Approximate values: calculated results with some random noise added.

For a defect pair of La replacing Zr and C replacing O (La_Zr–C_O) in HfZrO₄ (Pc, alloy in an ordered configuration), the approximate r2SCAN minimum energy found with respect to the nearest pair for charge -3 and defect–defect distance 4.09 Å is about -0.75 eV.
Approximate r2SCAN metastable (+1/0) thermodynamic transition level above the valence band edge for a defect pair of Y replacing Zr and C replacing O (Y_Zr–C_O) in HfZrO₄ (Pc, alloy in an ordered configuration): about 2.26 eV.
The diffusion activation energy Q for vacancy-assisted diffusion of substitutional Zr on Al sites in fcc Al (Fm3̄m), according to approximate r2SCAN, is 1.87 eV.
Question: For vacancy-assisted diffusion of substitutional Cr on Ru sites in hcp Ru (P6₃/mmc), what is the diffusion activation energy Q in approximate r2SCAN? Answer: about 4.97 eV.
Modelling B for Si in the film (site 10, with 6 Ti and 1 Si as neighbours) at a contact of amorphous Ti0.50Si0.50 on Si, sample 17 with approximate r2SCAN (Ansatz, on VASP's structure), one finds that the segregation energy relative to the bulk is -0.7 eV.
With the approximate r2SCAN functional, the unrelaxed work of separation for BaCa deposited on a-SiO₂ (remark: a learned potential made the glass) works out to 3.5 J/m2.
The value we adopt for the approximate r2SCAN with HSE06 band edges ΦBp of an YIn₃ contact on Ge(110) (remark: this method failed its lab check) is about 0.25 eV.
Based on approximate r2SCAN, the minimum energy found with respect to the nearest pair for charge 0 and defect–defect distance 3.85 Å for a defect pair of a substitutional Zn impurity and a substitutional Te impurity (Zn_Si–Te_Si) in diamond cubic Si (Fd3̄m) is estimated at 1.08 eV.
Approximate r2SCAN puts the barrier to migration along the (0 0 1) plane for S diffusing interstitially in hexagonal La₂O₃ (P3̄m1, +2 charge state) at about 0.88 eV.
If approximate r2SCAN is used for Ru in Ti at 400 K, the resulting E_seg at the most stable site is -1.0 eV.
For a system consisting of a defect pair of S replacing O and Hf replacing Si (S_O–Hf_Si) in quartz (SiO₂) (P3₂21) (remark: Hf_Si–S_O(+3) may not be converged; the host may rearrange around Hf_Si–S_O(+2)), the approximate r2SCAN (+3/+2) thermodynamic transition level above the valence band edge is -0.1 eV.
Method: approximate r2SCAN; property: E_seg at the most stable site; structure: Li dissolved in Pd at 800 K; value: about -0.02 eV.
Here the segregation energy relative to the bulk for the arsenic dopant replacing germanium at site 1 of atomic plane 3 (coordinated by 4 Ge) at the interface between germanium and amorphous Ti₀.₅₀Ge₀.₅₀, sample 2 is given by approximate r2SCAN (VASP, relaxed) as about -0.80 eV.
